Wherever a method is named below, the value is a machine-learned estimate of what it would give, not a calculation or measurement. Some random noise has been added.

The predicted pair binding energy (neutral pair from neutral constituents, positive if bound) for the Vac(Sn)–Mn(i) complex in α-tin(II) oxide (#129), using ML-predicted hybrid DFT (HSE06), is about 2.4 eV.
Estimated binding energy (neutral defects, positive means attraction) for a Bi dopant on an O site adjacent to the Sc interstitial in m-hafnium(IV) oxide (ML-predicted hybrid DFT (HSE06)): 2.7 eV.
Method: ML-predicted hybrid DFT (HSE06); property: E_bind (energy cost of separating the pair) for neutral pair from neutral constituents; structure: a vacant Ce site adjacent to a B interstitial defect (Va_Ce–Bᵢ) in ceria (CeO₂) (Fm3̄m); value: 5.4 eV.
The binding energy for neutral defects (positive = bound) for vanadium on Ti's site next to interstitial Al in anatase TiO2 (I41/amd), according to ML-predicted hybrid DFT (HSE06), is 1.1 eV.
In this work, the binding energy (cost of moving the two defects far apart, all species neutral) for N on the Mo sublattice as a nearest neighbour of an adsorbed Ni atom in single-layer MoTe2 at the ML-predicted hybrid DFT (HSE06) level is 3.21 eV.
With ML-predicted hybrid DFT (HSE06), the binding energy (positive if they attract) (between neutral defects) for the complex formed by an In dopant on a Mg site and a C dopant on an O site in MgO is about 5.9 eV.
The ML-predicted hybrid DFT (HSE06) value of the binding energy (separated minus paired, all defects neutral) for a defect pair in single-layer MoTe2 with an adsorbed Ta atom next to a single B adatom is about 0.2 eV.
Using ML-predicted hybrid DFT (HSE06), we find that the complex binding energy for neutral pair from neutral constituents (positive means attraction) for Se on O's site next to Sn on Hf's site in HfSiO4 (I41/amd) is 0.87 eV.
When a Ga–Ti defect pair (Ga_Zn–Ti_Zn) in ZnTe (#216) is treated with ML-predicted hybrid DFT (HSE06), the E_bind (neutral pair from neutral constituents, isolated defects minus complex) is 0.75 eV.
Note that the ML-predicted hybrid DFT (HSE06) E_b for neutral defects (isolated defects minus complex) for a platinum interstitial defect complexed with a selenium atom occupying an oxygen lattice site (Ptᵢ–Se_O) in ordered Hf₀.₅Zr₀.₅O₂ (Pc, ordered alloy) is 1.0 eV.
